Predictions of a model fitted to DFT for possibly hypothetical materials (not first-principles results)

Calculations on a Ni₃P (110)/BaS₃ (100) stack with ML-r2SCAN+rVV10 (remark: this method failed a lab check) yield a work of interfacial separation of 1.34 J m-2. Calculations on NaCdVO₄ [P-42₁m, #113] with ML-r²SCAN (remark: without LO-TO splitting) yield a maximum zone-center phonon frequency (no LO-TO splitting) of 908 cm-1.